- indium oxide (space group P3_121), (01-11) slab, from the bulk band edges: ML-HSE ionization potential 7.7 eV